Output of a DFT surrogate for materials that may not exist.

amorphous Se-Ge-In (37 at.% Ge and 12 at.% In, balance Se) was studied in ML-r²SCAN+rVV10 (remark: a learned potential made the glass), where its Young's modulus equals 32 GPa.
amorphous Zr53P24Ta17Si6 oxide was studied in ML-r²SCAN with HSE06's shift (remark: a learned potential made the glass; this method failed a lab check), where its predicted Tauc gap equals 5.2 eV.
BaBiCuO3 in Pnma, no. 62 was studied in ML-hybrid DFT (HSE06), where its electronic permittivity equals 4.6.
Within ML-r²SCAN+rVV10 with HSE06 band edges, a MgPdF6(0001)/ZnSnF6(11-20) heterostructure is found to have a valence offset (film less substrate) of 0.6 eV.
K16PbMg7Ge8O32 in I-4, no. 82 was studied in ML-evGW0, where its predicted band gap equals 5.9 eV.
Within ML-r²SCAN+rVV10, the (001) surface of Ra5H5N3S3 in C2/c is found to have a surface energy of 0.4 J/m².
Within ML-DFT (r2SCAN), Rb5Ga3S7 in P-421m, no. 113 is found to have an electronic permittivity by r2SCAN of 3.7.
Within ML-r²SCAN+U, the (010) face of Ba6Sc4Ga2Ni3O18 in C2/c, no. 15 (from the bulk band edges) is found to have an ionization energy of 3.8 eV.